Y₃Ga₈(112) (Immm) by ML-r²SCAN → surface formation energy 0.95 J/m^2
half-Heusler TmNiSb(110) on top of rhombohedral Ba₂BiSbO₆(112̄0) by ML-r²SCAN+rVV10 with HSE06 band edges (remark: 4f levels left out) → VBO (TmNiSb − Ba₂BiSbO₆) 1.87 eV
Ir₄RuGa₅ (I4mm) by ML-r²SCAN → predicted band gap 0.00 eV
film of trigonal CaMg₂Sb₂(0001) on monoclinic HfSe₃(001) by ML-r²SCAN+rVV10 (remark: this method failed a lab check) → work of interfacial separation 0.54 J/m^2
Mg₅Zn₂O₇ (Pmmn) by ML-r²SCAN → εs 12.8
Al₀.₅₆₂₅Ga₀.₄₃₇₅As₀.₃₁₂₅P₀.₆₈₇₅/Al₀.₀₆₂₅Ga₀.₉₃₇₅P, (001) orientation, at the in-plane lattice constant of AlP by ML-HSE06 + SOC (remark: this method failed a lab check) → CBO (Al₀.₀₆₂₅Ga₀.₉₃₇₅P − Al₀.₅₆₂₅Ga₀.₄₃₇₅As₀.₃₁₂₅P₀.₆₈₇₅) 0.24 eV
monolayer α-In2Se3 (tetrahedral In down) on Ru(10-11) by ML-r²SCAN+rVV10 → work per unit area to rigidly separate the interface 4.20 J/m^2
Al₀.₅₆₂₅Ga₀.₄₃₇₅N/ZnO, (0001) orientation, at the in-plane lattice constant of GaN by ML-HSE06 + SOC (remark: this method failed a lab check) → CBO (ZnO − Al₀.₅₆₂₅Ga₀.₄₃₇₅N) -1.07 eV
6H-SiC(0001̄)–GdSi₂ interface by ML-r²SCAN → specific interfacial energy 1.53 J/m^2
SnCuTe₂(101̄) (Pm) by ML-r²SCAN+rVV10 → surface formation energy 0.33 J/m^2
amorphous SiO2/HfO2 with an oxide layer of 50% Be and 50% Ta by ML-r²SCAN (remark: a learned potential made the glass; this method failed a lab check; the HfO2 is largely crystalline) → Vth shift 0.017 V
amorphous Sr32Y28Si25La15 oxide by ML-r²SCAN (remark: a learned potential made the glass) → formation energy per atom -3.40 eV/atom